Estimates, from a fitted model

For each compound: ML-estimated energy gap [eV]; ML-estimated average volume per atom [Å³]
orthorhombic HfRbSbO₅ (#33) 4.09 15.5
Sn₀.₄Ge₀.₆S₂ 3.06 25
BaLaAgTe3 1.66 34
Rb2CuBr4 (P4/mmm) 1.68 34
K₂Te₀.₆IrCl₅.₄ 1.94 27
Ho₂Sr₃P₄S₁₆ 3.14 23
Cd₂K₁₁P₅ 1.26 36
Sb₃P₂S₃N₂F₇ 3.60 18.9
Zn₃Rb₂S₄ 3.82 24
PdTa₂O₆ 2.14 11.8
Gd₂BaS₄ 2.85 25
Ge₀.₅Sn₀.₅Bi₆Te₁₀ 0.21 33
Y0.995Ce0.005VO4 3.78 13.3
ErSc₃S₆ 1.86 21
GaH₁₀N₃O₁₄ 4.70 9.6
EuErCuS2.85O0.15 1.90 21
GaSiKSe₄ 2.94 28
GdRbTe₂ 2.32 38
In₄NdNaS₈ 1.99 22
MnTmSr₂O₆ 1.83 12.9
Y₃GaCoSe₇ 1.24 23
Sr₀.₅Ca₀.₅BeF₄ 10.99 12.5
Sr₀.₉Mg₀.₁Te 3.34 35
SnMgO₃ 4.58 11.1
KCu2PS4 3.00 21
FeSc₂Te₄ 0.49 27
Cd₀.₅₄Hg₀.₄₆Te 0.43 34
ordered Cd₀.₂₅Hg₀.₇₅S 1.09 25
Dy₄TiTe₄O₄ 0.15 21
SrICl 5.86 32
SrZn₃.₄Be₀.₆As₃ 0.97 20
Ba₃P₃AuO₁₂ 2.79 16.3